Estimates for ideal, clean interfaces

Nb₃Pt(110) on ErMg(100)
functional: estimated r²SCAN+rVV10
work of separation: 3.71 J/m²

Bi₃Se₄(0001) on PaN(111)
functional: estimated r²SCAN+rVV10
work of separation: 3.2 J/m²

CuInO₂(01-12) on SrGa₄O₇(110)
functional: estimated r²SCAN+rVV10
work of separation: 1.1 J/m²

Sr(111)/Al₂O₃(01−12) (corundum type) interface
functional: estimated r²SCAN+rVV10
remark: this method failed a lab check: a work of adhesion's change between two substrates
work of separation: 1.02 J/m²

ThRh₃(111) on Pd₄Se(100)
functional: estimated r²SCAN+rVV10
work of separation: 3.74 J/m²

LiI(111) on SrMg₂Sb₂(10-11)
functional: estimated r²SCAN+rVV10
work of separation: 0.42 J/m²

Au(111) on C(111) (diamond structure)
functional: estimated r²SCAN+rVV10
remark: this method failed its lab check
work of separation: 0.77 J/m²

Rh(001)/rock salt-type NbC(001) interface
functional: estimated r²SCAN+rVV10
remark: this method has passed no lab check, and failed one on pairs that react
work of separation: 3.87 J/m²